Surrogate-model predictions for possibly hypothetical materials (not simulated directly).

| Formula | Symmetry | Theory | Shear modulus [GPa] |
|---|---|---|---|
| Ti2TaO2N | Pm | ML-r²SCAN | 141 |
| La2GaSi2 | Immm | ML-r²SCAN | 41.3 |
| Pt5Cu4Ga | P4/mmm | ML-r²SCAN | 65 |
| Na3BiSe3 | P2_13 | ML-r²SCAN | 12.9 |
| Zr2AlN MAX phase | - | ML-PBEsol | 102 |
| K5Y3LuTlS10 | R-3m | ML-r2SCAN+rVV10 | 28.5 |
| Ce2SnSe | R-3m | ML-r2SCAN+rVV10 | 30.4 |
| BaSc2S3 | P-3m1 | ML-r²SCAN | 46.7 |
| TaMoN | P4/nmm | ML-r²SCAN | 187 |
| Ca2La4ErMg10 | I4/mmm | ML-r²SCAN | 20.2 |
| SrTl2GeS4 | P3_221 | ML-r2SCAN+rVV10 | 13.2 |
| Sc3Ti12Fe3C13 | Ima2 | ML-r²SCAN | 139 |